Estimates, from a fitted model

Columns: ML-estimated lattice contribution to the thermal conductivity [W/(m K)]; ML-estimated melting point T_m [K]; ML-estimated modulus of compression [GPa]
hexagonal S5AgSb3 (space group #193), 0.75 816 28.7
PbSSe, 1.0 975 53
Sr2MgAs2, 1.8 1536 42.4
Ba0.92Fe3.97Ga0.03Bi12.04, 0.9 831 56
monoclinic Cs2Sb3Al2 (space group #14), 1.0 1052 19.2
Sc0.445Mn0.445Fe4Sb12.02, 1.4 1072 87
TmTi2Pt4, 2.8 1937 185
Ge2Ir, 5.8 1406 166
HfTl2S3, 1.1 1215 31.4
BiSnI3Se, 0.45 652 18.0
Nb7Si, 8 2176 181
Sr3Ni3Sb4, 2.7 1316 59
cubic Pr0.91Fe3.9Zr0.1Sb11.97 (space group #204), 1.3 1211 90
SrZn2Bi2, 1.8 1056 44.5
Eu2NiO4, 3.8 1904 149
LuTl, 3.3 1497 63
Ba0.92Fe4Sb11.99Pd0.05, 1.9 1157 91
LaPt1.13Si0.87, 2.7 1892 128
cubic CoPdSb6 (space group #204), 2.3 910 85
Ti7C3, 30 2339 155
Nb0.8Co0.98Os0.02Sb, 3.8 1625 146
CdNi5P, 4.6 1363 167
Cd2.96Te0.04As2, 0.75 1021 55
Cs6Sr6MnZn3S13, 0.74 1418 33.9
SrNi2Bi2, 1.7 1185 60
La0.89Mn0.32Fe3.68Sb12.02 (space group Im-3), 1.4 1183 89
NbAsSe, 7.0 1601 128
Yb0.392Ca0.588Fe4Sb12.08, 1.3 1131 88
SnGa3, 2.3 387 55
Cu0.38Ag0.62InTe2, 1.7 1008 37.4
ErSbRh, 2.6 1841 117
LaNi4Sb12, 2.1 1183 86